Estimates for ideal, clean interfaces

- BaMg$_{2}$Sb$_{2}$ (0001) grown on Bi$_{2}$Se$_{3}$ (0001): estimated r2SCAN+rVV10 interfacial work of separation 0.4 J/m²
- P6422 TaSi2(10-11) on Fm-3m La(100): estimated r2SCAN+rVV10 interfacial work of separation 3 J/m²
- InS (010) grown on Te (10$\bar{1}$0): estimated r2SCAN+rVV10 interfacial work of separation 0.3 J/m²
- Fe$_{3}$Al (100) grown on NiB (010): estimated r2SCAN+rVV10 interfacial work of separation 4.4 J/m²
- Ti$_{3}$AlN (110) grown on NdZn (110): estimated r2SCAN+rVV10 interfacial work of separation 2.9 J/m²
- Zr (0001) grown on Ga$_{2}$Se$_{3}$ (010): estimated r2SCAN+rVV10 (remark: this method failed a lab check: work of separation) interfacial work of separation 2.5 J/m²
- Cmcm YGe(010) on P63/mmc Tc(0001): estimated r2SCAN+rVV10 interfacial work of separation 3.5 J/m²
- Cmcm CaTi2O4(001) on Fm-3m Ag(110): estimated r2SCAN+rVV10 interfacial work of separation 1.5 J/m²
- IrO$_{2}$ (100) grown on PdS (110): estimated r2SCAN+rVV10 (remark: this method failed a lab check: work of separation) interfacial work of separation 1.7 J/m²
- P63/mmc ScTe(10-10) on P63/mcm Hf5Si3(0001): estimated r2SCAN+rVV10 interfacial work of separation 1.5 J/m²
- Pt (100) grown on rhombohedral InSe (0001): estimated r2SCAN+rVV10 (remark: this method failed a lab check: work of separation) interfacial work of separation 1.2 J/m²
- Ti$_{5}$Te$_{4}$ (100) grown on TaB$_{2}$ (10$\bar{1}$2): estimated r2SCAN+rVV10 interfacial work of separation 1.4 J/m²
- TaRuSb (110) grown on MgO (100): estimated r2SCAN+rVV10 interfacial work of separation 0.9 J/m²
- WC (10$\bar{1}$1) grown on YRh$_{2}$ (100): estimated r2SCAN+rVV10 interfacial work of separation 3.9 J/m²
- P-43m Cu3TaSe4(110) on Fm-3m Na2S(110): estimated r2SCAN+rVV10 interfacial work of separation 0.8 J/m²
- K$_{2}$Te (111) grown on AgLaOS (001): estimated r2SCAN+rVV10 interfacial work of separation 0.9 J/m²